Machine-learning estimates for materials that may not exist (not simulated directly).

Al$_2$Au$_2$O$_5$Pb$_2$Sr [No. 24], temperature: 300 | ML-r2SCAN | direction-averaged phonon thermal conductivity of the isotopically pure crystal at 300 K from the Boltzmann transport equation with r2SCAN 1.03 W/(m K)
AlGe3N5 [Cmc21], at 300 K | ML-r2SCAN | isotope-pure lattice thermal conductivity (LTC) 70 W/(m K)
Ag2AuPS4 [Fmm2], temperature: 300 | ML-r2SCAN | direction-averaged phonon thermal conductivity of the isotopically pure crystal at 300 K from the Boltzmann transport equation with r2SCAN 0.46 W/(m K)
AgGa$_3$P$_2$Se$_2$ [No. 115], temperature: 300 | ML-r²SCAN+rVV10 | direction-averaged phonon thermal conductivity of the isotopically pure crystal at 300 K from the Boltzmann transport equation with r2SCAN 2.25 W/(m K)
LiLaPdSn intermetallic [No. 216], temperature: 300 | ML-r2SCAN | direction-averaged phonon thermal conductivity of the isotopically pure crystal at 300 K from the Boltzmann transport equation with r2SCAN 1.76 W/(m K)
BInN$_2$ [No. 33] | ML-r2SCAN | direction-averaged phonon thermal conductivity of the isotopically pure crystal at 300 K from the Boltzmann transport equation with r2SCAN 23.2 W/(m K)
Rb3IrH6 [P-62m], at 300 K | ML-r2SCAN | isotope-pure lattice thermal conductivity (LTC) 1.79 W/(m K)
LiCu2SbSe4 [I-42m] | ML-r2SCAN | direction-averaged phonon thermal conductivity of the isotopically pure crystal at 300 K from the Boltzmann transport equation with r2SCAN 3.9 W/(m K)
AsCu$_2$LiSe$_4$ [No. 121], for T = 300 K | ML-r2SCAN | isotope-pure lattice thermal conductivity (LTC) 3.7 W/(m K)
tricalcium tellurate [No. 14] | ML-r2SCAN | direction-averaged phonon thermal conductivity of the isotopically pure crystal at 300 K from the Boltzmann transport equation with r2SCAN 3.3 W/(m K)
InMg$_2$O$_{11}$Pu$_2$V [No. 8], for T = 300 K | ML-r2SCAN | isotope-pure lattice thermal conductivity (LTC) 3.5 W/(m K)
barium cyanate [No. 167], for T = 300 K | ML-r2SCAN | isotope-pure lattice thermal conductivity (LTC) 1.15 W/(m K)
Ca$_3$In$_2$As$_4$ (calcium indium arsenide) [No. 58], for T = 300 K | ML-r²SCAN+rVV10 | isotope-pure lattice thermal conductivity (LTC) 1.91 W/(m K)
CaAs (calcium arsenide) [No. 189], for T = 300 K | ML-r²SCAN+rVV10 | isotope-pure lattice thermal conductivity (LTC) 5.9 W/(m K)
NiRuTeO6 [P-31c], at 300 K | ML-r²SCAN+U | isotope-pure lattice thermal conductivity (LTC) 9.8 W/(m K)
Ac$_4$Ag$_4$BaO$_4$Sr$_3$Te$_8$ [No. 2], for T = 300 K | ML-r²SCAN+rVV10 | isotope-pure lattice thermal conductivity (LTC) 0.81 W/(m K)